Surrogate-model predictions

We ran ML-predicted r²SCAN+rVV10 on I41/amd BaCu2O2(100) on R-3 MnTiO3(01-12) and found that its work per unit area to separate the interface into two free surfaces is 1.5 J m-2.
We ran ML-predicted r²SCAN+rVV10 on AgYTe2(001) grown on SrSe(100) and found that its work per unit area to separate the interface into two free surfaces is 0.33 J m-2.
We ran ML-predicted r²SCAN+rVV10 on RuB2(100) grown on ScTe(10-10) and found that its work per unit area to separate the interface into two free surfaces is 1.17 J m-2.
We ran ML-predicted r²SCAN+rVV10 on Nd2O2Te(103) grown on cubic CdSe(110) and found that its work per unit area to separate the interface into two free surfaces is 0.65 J m-2.
When V3B4(001) grown on cubic HfO2(111) is calculated with ML-predicted r²SCAN+rVV10 (remark: this method failed a lab check: work of separation), the work per unit area to separate the interface into two free surfaces is 2.3 J m-2.
When LaB6(111) grown on CsCl(110) is calculated with ML-predicted r²SCAN+rVV10 (remark: this method failed a lab check: work of separation), the work per unit area to separate the interface into two free surfaces is 0.4 J m-2.
When BiO2(111) grown on Cs2TeBr6(111) is calculated with ML-predicted r²SCAN+rVV10, the work per unit area to separate the interface into two free surfaces is 0.33 J m-2.
When the Ta(110)–HfN(001) interface is calculated with ML-predicted r²SCAN+rVV10 (remark: this method has passed no lab check, and failed one on pairs that react), the reversible work per unit area to separate the interface into two free surfaces is 3.58 J m-2.
We ran ML-predicted r²SCAN+rVV10 on Hf2Ge(211) grown on Ni2B(110) and found that its work per unit area to separate the interface into two free surfaces is 4.24 J m-2.
We ran ML-predicted r²SCAN+rVV10 on TiGe2(010) grown on As2Se3(010) (remark: this method failed a lab check: work of separation) and found that its work per unit area to separate the interface into two free surfaces is 0.53 J m-2.
When hexagonal C(0001) grown on HfTe3(001) is calculated with ML-predicted r²SCAN+rVV10, the work per unit area to separate the interface into two free surfaces is 0.29 J m-2.
When YZn(100) grown on ScAlN2(100) [wurtzite (11-20)] is calculated with ML-predicted r²SCAN+rVV10 (remark: this method failed a lab check: work of separation), the work per unit area to separate the interface into two free surfaces is 2.3 J m-2.